Within ML-DFT-r2SCAN, Ru2MnY2 (Immm) is found to have a B/G ratio of 3.2.

YCF7 (I4/mcm) was studied in ML-r2SCAN+rVV10, where its B/G ratio equals 2.0.

Within ML-r2SCAN+rVV10, Sc3CI5 (P4/n) is found to have a B/G ratio of 1.4.

HfFe2Co3Si3B4 (Pnma) was studied in ML-DFT-r2SCAN, where its B/G ratio equals 1.6.